Machine-learning estimates, not calculations

m-ZrO₂, carbon–cadmium defect pair (C_O–Cd_Zr) / ML-estimated HSE / association energy (isolated defects minus complex) for neutral pair from neutral constituents 5.49 eV
zinc-blende ZnTe, Mgᵢ diffusion, doubly positive / surrogate HSE / migration barrier 0.73 eV
β-Ga₂O₃ (No. 12), lithium–yttrium defect pair (Li_Ga–Y_Ga) / estimated HSE / association energy (isolated defects minus complex) for Fermi energy at mid-gap 0.2 eV
4H-SiC, phosphorus–potassium defect pair (P_C–Kᵢ) / ML-predicted HSE (remark: shallow levels aren't counted) / E_CBM - E(0/2+) 0.17 eV
CaF2 (Fm-3m), interstitial Ca next to interstitial Co / ML-HSE / association energy (isolated defects minus complex) for (Caᵢ-Coᵢ)• from Caᵢ•• + Coᵢ′ 1.75 eV
α-Al₂O₃, silver–oxygen defect pair (Ag_Al–O_Al) / surrogate HSE / association energy (isolated defects minus complex) for (Ag_Al-O_Al)′′′′′′ from Ag_Al′′ + O_Al′′′′ -1.09 eV
monoclinic HfO₂, nitrogen–iron defect pair (N_O–Feᵢ) / ML-estimated HSE / association energy (isolated defects minus complex) for neutral pair from neutral constituents 2.65 eV
bixbyite In₂O₃ (No. 206), tellurium–tungsten defect pair (Te_O–W_In) / ML-predicted HSE (remark: shallow levels aren't counted) / E_CBM - E(2+/3+) 0.16 eV
C (Fd-3m), interstitial H next to interstitial Mn / ML-estimated HSE (remark: shallow levels aren't counted) / E(+/2+) - E_VBM 0.79 eV
low quartz (SiO₂), germanium–tellurium defect pair (Ge_Si–Te_O) / surrogate HSE (remark: shallow levels aren't counted) / E(0/+) - E_VBM 1.96 eV
zinc-blende GaSb (F-43m), Ti on Ga's site next to Y on Ga's site / ML-estimated HSE / association energy (isolated defects minus complex) for Fermi energy at the conduction band edge 0.05 eV
ZnGaInO₄ (No. 10), indium–lutetium defect pair (In_O–Lu_Zn), ordered alloy / ML-estimated HSE / association energy (isolated defects minus complex) for (In_O-Lu_Zn)• from In_O× + Lu_Zn• 0.44 eV
cubic BN, vacancy–fluorine defect pair (V_B–Fᵢ) / surrogate HSE / association energy (isolated defects minus complex) for (V_B-Fᵢ)• from V_B× + Fᵢ• 4.26 eV
zinc-blende GaP (F-43m), interstitial Cu next to interstitial K / ML-predicted HSE / association energy (isolated defects minus complex) for neutral pair from neutral constituents 1.15 eV
wurtzite GaN (P63mc), Be on Ga's site next to interstitial vanadium (V, which isn't a vacancy) / ML-HSE (remark: shallow levels aren't counted) / E(+/2+) - E_VBM 2.05 eV
CdTe (F-43m), Si migration by the vacancy mechanism, zinc-blende, on Te's site, paired with a vacancy of Te, charge 0 / ML-r²SCAN / migration barrier 1.31 eV